Surrogate-model predictions

Calculations on substitutional Be on the Hf site adjacent to substitutional Mg on the Hf site (BeHf–MgHf) in monoclinic HfO2 with estimated DFT-HSE06 (remark: shallow levels aren't counted) yield a (+/0) CTL above the VBM of 0.56 eV.
Calculations on substitutional Ge on the Si site adjacent to substitutional In on the Si site (GeSi–InSi) in 4H-SiC (P63mc) with ML-estimated DFT-HSE06 (remark: shallow levels aren't counted) yield a (0/-) CTL above the VBM of 0.38 eV.
Calculations on substitutional Lu on the Al site adjacent to a N interstitial (Lu_Al–N_i) in α-Al2O3 with surrogate DFT-HSE06 (remark: shallow levels aren't counted) yield a (0/-) CTL above the VBM of 3.63 eV.
Calculations on Li on W's site next to Mo on W's site in 2H-WSe2 (P63/mmc) with estimated DFT-HSE06 (remark: shallow levels aren't counted) yield a (3-/4-) CTL above the VBM of 1.38 eV.
Calculations on substitutional I on the O site adjacent to a Cr interstitial (I_O–Cr_i) in ZnGaInO4 (P2/m) (ordered alloy) with ML-DFT-HSE06 (remark: shallow levels aren't counted) yield a (4+/3+) CTL above the VBM of 0.76 eV.
With ML-estimated DFT-HSE06, we obtain for substitutional Hf on the La site adjacent to substitutional P on the O site (HfLa–PO) in rhombohedral perovskite AlLaO3 (remark: shallow levels aren't counted) a (8+/6+) CTL above the VBM of 0.71 eV.
With ML-estimated DFT-HSE06, we obtain for Y on Mg's site next to interstitial vanadium (V, which isn't a vacancy) in MgO (Fm-3m) (remark: shallow levels aren't counted) a (2+/+) CTL above the VBM of 4.9 eV.
With ML-estimated DFT-HSE06, we obtain for Mg on Mo's site next to Ti on Mo's site in 2H-MoS2 (P63/mmc) (remark: shallow levels aren't counted) a (2-/3-) CTL above the VBM of 1.19 eV.